Surrogate-model predictions

the cubic LuNiSb (110)/cubic LaP (100) interface was studied in surrogate r2SCAN+rVV10, where its work per unit area to separate the interface into two free surfaces equals 1.3 J m⁻². the hexagonal Ti (0001)/trigonal CaZn<sub>2</sub>As<sub>2</sub> (0001) interface was studied in surrogate r2SCAN+rVV10 (remark: this method failed a lab check: work of separation), where its work per unit area to separate the interface into two free surfaces equals 2.7 J m⁻². the hexagonal Cd (0001)/C15 HfMo<sub>2</sub> (100) interface was studied in surrogate r2SCAN+rVV10, where its work per unit area to separate the interface into two free surfaces equals 2.8 J m⁻². Im-3m Fe(100) on I4/mmm Ca4Sb2O(001) was studied in surrogate r2SCAN+rVV10 (remark: this method failed a lab check: work of separation), where its work per unit area to separate the interface into two free surfaces equals 1.1 J m⁻². Within surrogate r2SCAN+rVV10, the trigonal SiO<sub>2</sub> (10-10)/monoclinic Nb<sub>2</sub>O<sub>5</sub> (100) interface is found to have a work per unit area to separate the interface into two free surfaces of 3.3 J m⁻². the cubic YMg (110)/CsCl-type LiTl (111) interface was studied in surrogate r2SCAN+rVV10, where its work per unit area to separate the interface into two free surfaces equals 1.6 J m⁻². Within surrogate r2SCAN+rVV10, a Co (0001)/AlF<sub>3</sub> (10−10) (rhombohedral trifluoride structure) stack (remark: this method failed a lab check: a work of adhesion's change between two substrates) is found to have a reversible work per unit area to separate the interface into two free surfaces of 0.7 J m⁻². a Rh (001)/Ta<sub>3</sub>N<sub>5</sub> (110) (pseudobrookite structure) stack was studied in surrogate r2SCAN+rVV10 (remark: this method failed its lab check), where its reversible work per unit area to separate the interface into two free surfaces equals 2.5 J m⁻². Within surrogate r2SCAN+rVV10, R-3m MoB2(10-14) on F-43m VFeSb(110) (remark: this method failed a lab check: work of separation) is found to have a work per unit area to separate the interface into two free surfaces of 3.7 J m⁻². Pm-3m FeRh(100) on Fm-3m Xe(110) was studied in surrogate r2SCAN+rVV10 (remark: this method failed a lab check: work of separation), where its work per unit area to separate the interface into two free surfaces equals 0.3 J m⁻². the CsCl-type LiTl (100)/cubic Si (100) interface was studied in surrogate r2SCAN+rVV10 (remark: this method failed a lab check: work of separation), where its work per unit area to separate the interface into two free surfaces equals 1.5 J m⁻². Within surrogate r2SCAN+rVV10, the cubic ScB<sub>12</sub> (110)/MAX-phase Ti<sub>2</sub>GaN (10-10) interface is found to have a work per unit area to separate the interface into two free surfaces of 2.6 J m⁻². the cubic RuAl (100)/orthorhombic Cu<sub>3</sub>Ge (100) interface was studied in surrogate r2SCAN+rVV10, where its work per unit area to separate the interface into two free surfaces equals 4 J m⁻². the hexagonal Hf (10-10)/orthorhombic MgSiN<sub>2</sub> (010) interface was studied in surrogate r2SCAN+rVV10 (remark: this method failed a lab check: work of separation), where its work per unit area to separate the interface into two free surfaces equals 2.8 J m⁻². the hexagonal V<sub>2</sub>AlC (0001)/rhombohedral MoS<sub>2</sub> (0001) interface was studied in surrogate r2SCAN+rVV10 (remark: this method failed a lab check: work of separation), where its work per unit area to separate the interface into two free surfaces equals 2.1 J m⁻². the cubic MgAg (110)/trigonal Ti<sub>3</sub>O (10-10) interface was studied in surrogate r2SCAN+rVV10, where its work per unit area to separate the interface into two free surfaces equals 2.3 J m⁻². P4/mmm FePt(101) on Cmcm ScGe2(001) was studied in surrogate r2SCAN+rVV10, where its work per unit area to separate the interface into two free surfaces equals 2.9 J m⁻². the CsCl-type TmTl (110)/pyrochlore Lu<sub>2</sub>Sn<sub>2</sub>O<sub>7</sub> (110) interface was studied in surrogate r2SCAN+rVV10 (remark: this method failed a lab check: work of separation), where its work per unit area to separate the interface into two free surfaces equals 2.8 J m⁻². the rhombohedral KDyS<sub>2</sub> (0001)/rhombohedral RbLaSe<sub>2</sub> (0001) interface was studied in surrogate r2SCAN+rVV10, where its work per unit area to separate the interface into two free surfaces equals 0.8 J m⁻². I4/mmm La2BiO2(101) on P-3m1 ThCu2P2(10-11) was studied in surrogate r2SCAN+rVV10 (remark: this method failed a lab check: work of separation), where its work per unit area to separate the interface into two free surfaces equals 1.6 J m⁻². Within surrogate r2SCAN+rVV10, the trigonal La<sub>2</sub>O<sub>2</sub>Se (01-11)/tetragonal AgAlSe<sub>2</sub> (110) interface is found to have a work per unit area to separate the interface into two free surfaces of 0.7 J m⁻². Within surrogate r2SCAN+rVV10, I41md NbP(103) on Fd-3m C(100) (remark: this method failed a lab check: work of separation) is found to have a work per unit area to separate the interface into two free surfaces of 2.9 J m⁻². P-6m2 ZrTe(11-20) on P-3m1 MgBr2(0001) was studied in surrogate r2SCAN+rVV10 (remark: this method failed a lab check: work of separation), where its work per unit area to separate the interface into two free surfaces equals 0.2 J m⁻². Within surrogate r2SCAN+rVV10, the rhombohedral PdCoO<sub>2</sub> (01-15)/orthorhombic Sc<sub>2</sub>Te<sub>3</sub> (001) interface (remark: this method failed a lab check: work of separation) is found to have a work per unit area to separate the interface into two free surfaces of 1.5 J m⁻². Pm-3m LuPd(100) on P-3m1 Sc2C(01-11) was studied in surrogate r2SCAN+rVV10, where its work per unit area to separate the interface into two free surfaces equals 2.4 J m⁻². F-43m CdS(100) on F-43m NbRuSb(100) was studied in surrogate r2SCAN+rVV10, where its work per unit area to separate the interface into two free surfaces equals 1.8 J m⁻². Within surrogate r2SCAN+rVV10, P6322 Ni3N(11-21) on P-3m1 TiSe2(0001) is found to have a work per unit area to separate the interface into two free surfaces of 1.3 J m⁻². the cubic TaC (100)/L21 Co<sub>2</sub>FeAl (100) interface was studied in surrogate r2SCAN+rVV10, where its work per unit area to separate the interface into two free surfaces equals 3.2 J m⁻². the trigonal Ge<sub>2</sub>As<sub>2</sub>Te<sub>5</sub> (0001)/cubic ZnSe (111)A interface was studied in surrogate r2SCAN+rVV10, where its work per unit area to separate the interface into two free surfaces equals 0.3 J m⁻². Fm-3m Ni(110) on P63/mmc MoS2(0001) was studied in surrogate r2SCAN+rVV10 (remark: this method failed a lab check: work of separation), where its work per unit area to separate the interface into two free surfaces equals 1.7 J m⁻². Within surrogate r2SCAN+rVV10, a Mg (0001)/C (0001) (graphite structure) stack (remark: this method failed its lab check) is found to have a reversible work per unit area to separate the interface into two free surfaces of 0.3 J m⁻². the fluorite-type PtIn<sub>2</sub> (110)/tetragonal ZrO<sub>2</sub> (100) interface was studied in surrogate r2SCAN+rVV10 (remark: this method failed a lab check: work of separation), where its work per unit area to separate the interface into two free surfaces equals 0.8 J m⁻².